# A fitted model's guesses for possibly hypothetical materials (not calculations)

## CaSbBiSe4 (P2/m), temp. 300 K
ML-r2SCAN+rVV10 results
isotopically pure lattice thermal conductivity: 2.1 W/(m K)

## ordered Ga0.75Sc0.25N (P63mc), temperature: 300
ML-DFT (r2SCAN) results
mean lattice thermal conductivity with one isotope of each element at 300 K by the Boltzmann equation in r2SCAN: 70 W/(m K)

## thorium titanate (C2/m), temp. 300 K
ML-DFT (r2SCAN) results
isotopically pure lattice thermal conductivity: 4 W/(m K)

## At2FeGaO6 (P-31m), temp. 300 K
ML-r2SCAN+U results
isotopically pure lattice thermal conductivity: 4 W/(m K)

## RaZrGa2O6 (R-3c), temp. 300 K
ML-DFT (r2SCAN) results
isotopically pure lattice thermal conductivity: 2.7 W/(m K)

## CaDyPO (R-3m), temp. 300 K
ML-DFT (r2SCAN) results
isotopically pure lattice thermal conductivity: 7 W/(m K)

## Ca6Sc2P2S3O3 (P21/c)
ML-r2SCAN+rVV10 results
mean lattice thermal conductivity with one isotope of each element at 300 K by the Boltzmann equation in r2SCAN: 4 W/(m K)

## Mg2InTaN4 (Pc), at 300 K
ML-DFT (r2SCAN) results
isotopically pure lattice thermal conductivity: 35 W/(m K)

## magnesium gallate (C2/m), temperature: 300
ML-DFT (r2SCAN) results
mean lattice thermal conductivity with one isotope of each element at 300 K by the Boltzmann equation in r2SCAN: 21 W/(m K)

## Ti3S3N2 (Cmcm)
ML-DFT (r2SCAN) results
mean lattice thermal conductivity with one isotope of each element at 300 K by the Boltzmann equation in r2SCAN: 8 W/(m K)

## AcNaS2 (I41/amd)
ML-DFT (r2SCAN) results
mean lattice thermal conductivity with one isotope of each element at 300 K by the Boltzmann equation in r2SCAN: 2.1 W/(m K)

## Cs4CNBr3 (R3m), temp. 300 K
ML-DFT (r2SCAN) results
isotopically pure lattice thermal conductivity: 0.5 W/(m K)

## Cr3Al5O12 (R3), temperature: 300
ML-DFT (r2SCAN) results
mean lattice thermal conductivity with one isotope of each element at 300 K by the Boltzmann equation in r2SCAN: 26 W/(m K)

## TiY3O6 (Ia-3), temp. 300 K
ML-DFT (r2SCAN) results
isotopically pure lattice thermal conductivity: 7 W/(m K)

## MgPSNO (Cmc21), temperature: 300
ML-r2SCAN+rVV10 results
mean lattice thermal conductivity with one isotope of each element at 300 K by the Boltzmann equation in r2SCAN: 12 W/(m K)

## MgMn2P2Pb15O16 (Fm-3m), temp. 300 K
ML-r2SCAN+rVV10 results
isotopically pure lattice thermal conductivity: 1.3 W/(m K)

## calcium sodium phosphate (Pnma)
ML-DFT (r2SCAN) results
mean lattice thermal conductivity with one isotope of each element at 300 K by the Boltzmann equation in r2SCAN: 4 W/(m K)

## Zn4Hg4Mg8SeS15 (Cm), temp. 300 K
ML-r2SCAN+rVV10 results
isotopically pure lattice thermal conductivity: 2.1 W/(m K)

## FeLiSiO4 (P-3m1), temp. 300 K
ML-r2SCAN+U results
isotopically pure lattice thermal conductivity: 9 W/(m K)

## Pb2InNbO6 (Cm), at 300 K
ML-DFT (r2SCAN) results
isotopically pure lattice thermal conductivity: 1.4 W/(m K)

## BiK3Sb2O6 (Pbcn), temp. 300 K
ML-r2SCAN+rVV10 results
isotopically pure lattice thermal conductivity: 1.3 W/(m K)

## Ba2Bi2Se5 (Ima2), at 300 K
ML-r2SCAN+rVV10 results
isotopically pure lattice thermal conductivity: 0.7 W/(m K)

## GaBi2PSe6 (R-3)
ML-r2SCAN+rVV10 results
mean lattice thermal conductivity with one isotope of each element at 300 K by the Boltzmann equation in r2SCAN: 1.1 W/(m K)

## Nb2CoSr3O9 (P4/mmm), temp. 300 K
ML-r2SCAN+U results
isotopically pure lattice thermal conductivity: 3.1 W/(m K)